Estimated by a model fitted to DFT

| crystal | theory | remark | ideal work of separation (W_sep) [J m-2] |
|---|---|---|---|
| dysprosium (10-11) grown on RbDyO2 (10-11) | ML-estimated r²SCAN+rVV10 | this method failed a lab check: work of separation | 1.28 |
| Ba2ZnSb2 (010) grown on Zr3GeO8 (001) | ML-estimated r²SCAN+rVV10 | - | 0.75 |
| MgAu (111) grown on indium (001) | ML-estimated r²SCAN+rVV10 | - | 1.59 |
| trinickel silicide (100) grown on vanadium aluminum carbide (0001) | ML-estimated r²SCAN+rVV10 | - | 5.95 |